# Properties predicted by machine learning for real and hypothetical materials (not calculations)

Compound  Space group  Case  Theory  Remark  (0/1-) acceptor level above the valence band [eV]
ordered Ga$_{0.5}$Al$_{1.5}$O$_{3}$  R-3, No. 148  point defect Mg$_\text{Al}$  ML-r2SCAN with HSE06 band edges  further charges may be stable  1.45
H13C11BrO  P-1  Ge on C's site  ML-r2SCAN with HSE06 band edges  further charges may be stable  3.49
SrSeO$_{3}$  P2$_{1}$/m, No. 11  point defect Ni$_\text{Sr}$  ML-r2SCAN with HSE06 band edges  further charges may be stable  3.79
Ga$_{4}$ZnSb$_{4}$Te  R3m, No. 160  point defect Va$_\text{Zn}$  ML-DD-RSH-CAM  further charges may be stable  0.00
Ga$_{2}$Sr$_{3}$P$_{4}$  C2/c, No. 15  point defect Cr$_\text{Ga}$  ML-r2SCAN with HSE06 band edges  further charges may be stable  0.81
ordered Rb$_{0.75}$Na$_{0.25}$O$_{2}$  I-42m, No. 121  point defect Mg$_\text{Rb}$  ML-DFT-HSE06  further charges may be stable  3.13
C9H15F3O3  P63  Li on H's site  ML-r2SCAN with HSE06 band edges  further charges may be stable  6.35
CaGeSiO$_{5}$  C2/c, No. 15  point defect I$_\text{O}$  ML-DD-RSH-CAM  further charges may be stable  6.44
W$_{2}$NdPrN$_{6}$  R3, No. 146  point defect Ta$_\text{W}$  ML-DFT-HSE06  further charges may be stable; 4f levels left out  0.17
YRbS$_{2}$  R-3m, No. 166  point defect Zr$_\text{Y}$  ML-r2SCAN+rVV10 with HSE06 band edges  further charges may be stable  3.29
Sn$_{3}$PtS$_{8}$  P-3m1, No. 164  point defect N$_\text{S}$  ML-r2SCAN+rVV10 with HSE06 band edges  further charges may be stable  1.19
AlZnAsSe  R3m, No. 160  point defect N$_\text{Se}$  ML-DFT-HSE06  further charges may be stable  0.05
orthorhombic W$_{3}$Sc$_{2}$O$_{12}$  -  point defect H$_\text{i}$  ML-DFT-HSE06  further charges may be stable  4.91
Sn$_{2}$S$_{3}$O$_{12}$  P-1, No. 2  point defect N$_\text{O}$  ML-r2SCAN+rVV10 with HSE06 band edges  further charges may be stable  1.31
C$_{16}$H$_{13}$ClO$_{2}$S  P-1, No. 2  point defect Va$_\text{H}$  ML-r2SCAN+rVV10 with HSE06 band edges  further charges may be stable  3.14
GaN  P6$_{3}$mc, No. 186  point defect Si$_\text{N}$  ML-r2SCAN with HSE06 band edges  further charges may be stable  1.84